Neural-network predictions for known or invented materials (not calculations):

TmIrSn in P-62m, Ir migration by the interstitial mechanism, path: the easiest
functional: ML-r2SCAN on a learned potential's paths
migration barrier: 0.68 eV

NaScB<sub>2</sub>O<sub>5</sub> in P2<sub>1</sub>/c, #14, Sc vacancy diffusion, ion charge: 2, path: the easiest
functional: ML-r2SCAN on a learned potential's paths
migration barrier: 2.22 eV

Lu<sub>2</sub>Se<sub>3</sub> in R-3m, #166, Se<sub>i</sub> migration, path: the easiest
functional: ML-r2SCAN+rVV10 on a learned potential's paths
migration barrier: 0.63 eV

ZnO in P6<sub>3</sub>mc, #186, O vacancy diffusion, ion charge: -2, path: the easiest
functional: ML-r2SCAN on a learned potential's paths
migration barrier: 1.45 eV

LaB<sub>3</sub>Pd<sub>3</sub>SeF<sub>16</sub> in P1, #1, F<sub>i</sub> migration, ion charge: -1, path: the easiest
functional: ML-HSE06 on a learned potential's paths
migration barrier: 0.47 eV

CaMg<sub>9</sub>Ni<sub>3</sub> in C2/m, #12, Mg<sub>i</sub> migration, path: the easiest
functional: ML-r2SCAN on a learned potential's paths
migration barrier: 0.14 eV

V<sub>3</sub>GaC<sub>2</sub> in P6<sub>3</sub>/mmc, #194, vanadium vacancy diffusion, path: the easiest
functional: ML-r2SCAN on a learned potential's paths
migration barrier: 3.69 eV

ZnBiGaO<sub>4</sub> in R3m, #160, Zn<sub>i</sub> migration, ion charge: 2, path: the easiest
functional: ML-r2SCAN on a learned potential's paths
migration barrier: 0.52 eV

Co<sub>3</sub>IrPd<sub>4</sub> in P-31m, #162, Ir<sub>i</sub> migration, path: the easiest
functional: ML-r2SCAN on a learned potential's paths
migration barrier: 0.80 eV

Ca<sub>3</sub>ScAu<sub>3</sub> in Pm-3m, #221, Au<sub>i</sub> migration, path: the easiest
functional: ML-r2SCAN on a learned potential's paths
migration barrier: 0.42 eV

HoTiO<sub>3</sub> in Pnma, #62, Ho vacancy diffusion, ion charge: 3, path: the easiest
functional: ML-HSE06 on a learned potential's paths
migration barrier: 2.68 eV

Mn<sub>2</sub>In<sub>2</sub>O<sub>7</sub> in Fd-3m, #227, In vacancy diffusion, ion charge: 3, path: the easiest
functional: ML-HSE06 on a learned potential's paths
migration barrier: 1.99 eV

In6IrO12 in R-3, In migration by the vacancy mechanism, charge: 3, path: the easiest
functional: ML-HSE06 on a learned potential's paths
migration barrier: 1.84 eV

Mg<sub>3</sub>Ga<sub>6</sub>As<sub>8</sub> in P3m1, #156, Mg vacancy diffusion, ion charge: 3, path: the easiest
functional: ML-HSE06 on a learned potential's paths
migration barrier: 1.01 eV

Ga in Im-3m, #229, Ga<sub>i</sub> migration, path: the easiest
functional: ML-r2SCAN on a learned potential's paths
migration barrier: 0.01 eV

FeNb<sub>2</sub>O<sub>6</sub> in Pbcn, #60, O vacancy diffusion, ion charge: -2, path: the easiest
functional: ML-r2SCAN+U on a learned potential's paths
migration barrier: 1.02 eV